Machine-learning estimates, not calculations

magnesium carbonate (10-14) with a niobium diboride (10-11) overlayer by ML-predicted r2SCAN+rVV10 (remark: this method failed a lab check: work of separation) -> work of separation 0.49 J m-2
Bi3Se4(0001) with a hexagonal niobium nitride (10-10) overlayer by ML-predicted r2SCAN+rVV10 -> work of separation 0.35 J m-2